# Surrogate-model predictions (not calculations)

| formula | space group | method | electron effective mass m* [m₀] |
|---|---|---|---|
| C11H8AgN5O3 | P-1, no. 2 | ML-r2SCAN | 5.8 |
| Bi4WMoO12 | P21 | ML-r2SCAN | 2.39 |
| Mn1 O8 Te2 | R3, no. 146 | ML-r2SCAN+U | 1.68 |
| Am3 Li3 O18 Pb2 Sr4 | Pmm2, no. 25 | ML-r2SCAN | 8.2 |
| Bi1 O6 Ti2 | P21212, no. 18 | ML-r2SCAN+rVV10 | 2.07 |
| Zn(ClO3)2·2H2O | P21/c, no. 14 | ML-r2SCAN+rVV10 | 2.70 |
| Cu2 Sc1 Te4 Y1 | P3m1, no. 156 | ML-r2SCAN+rVV10 | 0.68 |
| K2PuScS5 | P63/mmc | ML-r2SCAN+rVV10 | 8.1 |
| Be1 I12 Sm6 | R-3, no. 148 | ML-r2SCAN | 1.60 |
| SrZnTe2 | P3m1 | ML-r2SCAN+rVV10 | 0.180 |
| Ag2 Ca3 F8 | C2/m, no. 12 | ML-r2SCAN | 0.64 |
| H2 K5 O4 P1 | Amm2, no. 38 | ML-r2SCAN | 0.63 |